Estimates, from a fitted model

Columns: ML-estimated dielectric constant; ML-estimated volume per atom [Å³/atom]; ML-estimated high-frequency dielectric constant; ML-estimated melting temperature T_m [K]
ZnIn6Se3S19 is 11 24 5.8 870
Sr2CuSi2O7 is 7.9 13.8 2.88 1800
Sr2Ca0.6Co0.4TeO6 is 14 13.3 3.58 1900
LiZrPO5 is 11 11.7 3.18 1700
SrEu2ZnO5 is 18 13.7 4.28 2000
Gd6Mn2Ni3O16 is 19 11.3 5.4 1900
ErZrTaO6 is 24 12.3 4.49 2400
Bi0.44La0.56VO4 is 23 13.9 4.75 1500
SrHf0.6Ti0.4O3 is 55 12.9 4.42 2700
Sr2LaNiN3 is 25 18.1 8.0 1500
Cs7S2Br3 is 7.6 42 3.17 820
Ca2CdSi2O7 is 11 13.0 2.92 1700
ZrYNbO6 is 24 12.3 4.61 2200
Ba7Ca3Ti6Pb2O26 is 68 14.0 4.63 1700
Cl2K4O9Pt is 5.7 16.5 2.62 760
Pb0.95Sn0.05Te is 420 33 33.1 1200
KNbZnO4 is 10 16.2 3.18 1400
La4Al3InO12 is 26 11.6 4.34 2100
La2MnCoS6 [P21/c] is 21 20 9.2 1400
Ca2SiTe4 [Pnma] is 12 33 6.8 1300
Ho2SnI8 is 9 42 4.93 870
TiF5 is 7.9 13.8 2.35 400
BaCr2S4 is 12 21 7.1 1700
Na3Zr2Cr3Te6Se4 is 19 26 10.5 1200